# Values estimated by a neural network for possibly hypothetical materials (not first-principles results)

- Ti(10-10)/SrN2O6(111) interface: ML-r²SCAN+rVV10 with HSE06 band edges (remark: this method failed a lab check) n-type Schottky barrier height 0.9 eV